Surrogate-model predictions

## cubic strontium telluride (100) covered by tetragonal zirconium germanate (001)
estimated r²SCAN+rVV10 results
work of separation: 0.7 J m-2

## rhombohedral lanthanum aluminate (01-12) covered by cubic PtIn2(111)
estimated r²SCAN+rVV10 results
remark: this method failed a lab check: work of separation
work of separation: 1.12 J m-2

## cubic polonium(100) covered by cubic lanthanum monotelluride (100)
estimated r²SCAN+rVV10 results
work of separation: 1.51 J m-2

## cubic chromium(111) covered by cubic tantalum nitride (100)
estimated r²SCAN+rVV10 results
work of separation: 2.67 J m-2

## tetragonal platinum manganese (110) covered by cubic platinum(100)
estimated r²SCAN+rVV10 results
work of separation: 4.54 J m-2

## hexagonal NdGa2(10-12) covered by cubic BaMoO3(100)
estimated r²SCAN+rVV10 results
work of separation: 2.46 J m-2

## monoclinic ScAl3N4(010) [wurtzite (11-20)] covered by trigonal discandium carbide (0001)
estimated r²SCAN+rVV10 results
remark: this method failed a lab check: work of separation
work of separation: 2.26 J m-2

## cubic cesium chloride (110) covered by cubic HoRh(111)
estimated r²SCAN+rVV10 results
remark: this method failed a lab check: work of separation
work of separation: 0.68 J m-2